orthorhombic Mn2Ir3PdAu (space group Cmmm)
functional: ML-r²SCAN
ω_p: 3.75 eV

InAlN (In fraction 0.125)/CdZnO (Cd fraction 0.125) interface on a (0001) AlN substrate
functional: ML-HSE06 + spin-orbit coupling
remark: this method failed a lab check
conduction band step from In0.125Al0.875N to Cd0.125Zn0.875O: -1.30 eV

P-1 CaGe2O5(100) on Pa-3 SrN2O6(111)
functional: ML-r2SCAN+rVV10 with HSE06 band edges
valence band step from SrN2O6 to CaGe2O5: 0.95 eV

monoclinic Na2CrO3 (space group Cc)
functional: ML-r²SCAN
bulk modulus K: 69 GPa

orthorhombic RuIr (space group Pmma), (211)-oriented surface
functional: ML-RPBE
adsorption energy of atomic nitrogen at the GGA-RPBE level: -0.59 eV

Ru15GeO32 (space group P1), neutral O vacancy, O-rich
functional: ML-r²SCAN
formation enthalpy: 3.14 eV

film of Al3Mo on amorphous ZrO2, with 7 O/nm² at the interface
functional: ML-r²SCAN
remark: a learned potential made the glass; this method failed a lab check
effective work function: 3.63 eV

film of crystalline Ti3CoC4 on amorphous ZrO2
functional: ML-r²SCAN
remark: a learned potential made the glass; this method failed a lab check
effective work function: 4.35 eV

orthorhombic CaBr2(110)/fluorite CaF2(111) stack
functional: ML-r2SCAN+rVV10 with HSE06 band edges
valence band step from CaF2 to CaBr2: 2.68 eV

Ba0.5Pb0.5ZrO3/KTaO3 interface on a (001) LaInO3 substrate
functional: an ML model of a dielectric-dependent hybrid + spin-orbit coupling
remark: this method failed a lab check
valence band step from KTaO3 to Ba0.5Pb0.5ZrO3: 0.51 eV

RbBe2(BO3)F2 (space group R32)
functional: ML-r²SCAN
electron effective mass m*: 0.56 m₀

cubic Sr4PdSe3 (space group Pm-3m), temperature: 300
functional: ML-r²SCAN
lattice contribution to the thermal conductivity at 300 K (directional average, single isotope per element, r2SCAN + BTE): 6.3 W/m-K

hexagonal InGaO3(10-10) covered by pyrite-type CuS2(100)
functional: ML-r2SCAN+rVV10
remark: this method failed a lab check
work of separation: 0.59 J/m²

amorphous Ge38Si31Ta31 oxide
functional: ML-r2SCAN with HSE06's shift
remark: a learned potential made the glass; this method failed a lab check
estimated Tauc bandgap E_g: 5.25 eV

trigonal Sc4HfN4 (space group P-3m1), neutral vacancy on the nitrogen sublattice, N-rich
functional: ML-r²SCAN
formation enthalpy: 4.65 eV

P4/nmm ZrSiS(001) on Pa-3 MgSe2(100)
functional: ML-r2SCAN+rVV10
remark: this method failed a lab check
work of separation: 0.33 J/m²